* Re(0001) on SrF2(111) (fluorite structure): ML-r2SCAN+rVV10 with HSE06 band edges φBn 3.38 eV
* Ru4LuB4 (I41/acd, #142): ML-r2SCAN ħω_p 2.08 eV
* SnAu2Ag4(001) slab (C2/m, #12): ML-r2SCAN WF 4.47 eV
* Ir6MnGa (Pm-3): ML-r2SCAN, quasi-harmonic to first order r²SCAN orientation-averaged coefficient of linear thermal expansion at room temperature 8.1 ×10⁻⁶ K⁻¹